Estimated by a model fitted to DFT

- C (space group Fd-3m), N_C-Sc_C pair: estimated HSE06 (remark: shallow levels aren't counted) +1/0 charge-state transition energy above the VBM 0.76 eV